Approximate values from a learned model (not first-principles results).

crystal	symmetry	system	functional	remark	result
MgZn2Se2S	Cmc21	Mg vacancy, in the growth that favours it most	ML-r²SCAN+rVV10 with HSE06 band edges	further charges may be stable	formation energy for E_F in the middle of the band gap 1.33 eV
body-centered cubic W(110) on top of ReO3-type ScF₃(110)	-	-	ML-r²SCAN+rVV10 with HSE06 band edges	this method failed a lab check	Schottky barrier height for electrons 2.38 eV
Be₀.₇Si₀.₃O₁.₃ deposited on 4H-SiC	-	-	ML-r²SCAN with hybrid band edges	a learned potential made the glass; this method failed a lab check	electron tunneling barrier 2.29 eV
Sc3MgRu4	Im-3m	-	ML-r²SCAN	-	shear modulus 57 GPa
Al0.5Ga0.5P/In0.3125Al0.5625Ga0.125As on AlAs0.625Sb0.375(110)	-	-	ML-HSE06 with spin–orbit coupling	this method failed a lab check	barrier height for holes going from Al₀.₅Ga₀.₅P to In₀.₃₁₂₅Al₀.₅₆₂₅Ga₀.₁₂₅As -0.16 eV
Ge2Cu	Fddd	-	ML-r²SCAN	-	electrical resistivity at 300 K 15.7 μΩ cm
C₁₈H₁₀Cl₂N₂O₂	P1̄	-	ML-r²SCAN+rVV10	-	m_e* 4.7 mₑ
Mn4Re2Ge3C3	R32	-	ML-r²SCAN	-	B_0 155 GPa
Bi	Fm-3m	dilute Ga solute	ML-r²SCAN	-	solution energy relative to the elemental solute 0.43 eV
a-Te₀.₅₂Si₀.₂₈Al₀.₂O₁.₉	-	-	ML-r²SCAN	a learned potential made the glass	dielectric constant κ (static) 10.8
YGeAsH₃	R3m	-	ML-r²SCAN	-	estimated energy band gap 1.01 eV
single-layer MoS₂/Ti₂CCl₂	-	-	ML-r²SCAN+rVV10 with HSE06 band edges	this method failed a lab check	Schottky barrier height for electrons 0.56 eV
RbK₂TaSe₄	I4̄2m	-	ML-DD-r²SCANH with spin-orbit coupling	-	estimated energy band gap 3.72 eV
Mg2O(WO4)	C2/m	-	ML-r²SCAN+rVV10	-	shear modulus 29.1 GPa
BaIn(BO3)F2	P-62c	(10-10) surface, from the bulk band edges	ML-HSE	-	E_vac − E_VBM 7.21 eV
CsMg2AlSe4	I-42m	Se vacancy	ML-DD-RSH-CAM	further charges may be stable	trap level E_t − E_v (0/−) 4.30 eV
In0.75Ga0.25As/Zn0.375Cd0.0625Mg0.5625S0.4375Se0.5625 on GaSb(001)	-	-	ML-HSE06 with spin–orbit coupling	this method failed a lab check	barrier height for electrons going from In₀.₇₅Ga₀.₂₅As to Zn₀.₃₇₅Cd₀.₀₆₂₅Mg₀.₅₆₂₅S₀.₄₃₇₅Se₀.₅₆₂₅ 1.04 eV
IrSi on amorphous SiO2	-	-	ML-r²SCAN	a learned potential made the glass; this method failed a lab check	EWF 4.41 eV
VPdFeAl	F-43m	-	ML-HSE	-	estimated energy band gap 0.00 eV
Ag₂CdGeTe₃Se	Cm	Pr at the Cd position	ML-HSE	further charges may be stable; 4f levels left out	trap level E_t − E_v (+/0) 0.65 eV
CdV2O6	Pbcn	-	ML-HSE	without LO-TO splitting	top zone-centre optical mode 959 cm^-1
CrCsIrGa	F4̄3m	-	ML-r²SCAN	-	estimated energy band gap 0.00 eV
rhodium trifluoride (112̄0) surface	R3̄c	from the bulk band edges	ML-HSE	-	E_vac − E_VBM 9.04 eV
GaYN₂	P4̄m2	temperature: 300 K	ML-r²SCAN	-	k_L (no isotope scattering) 31.0 W/mK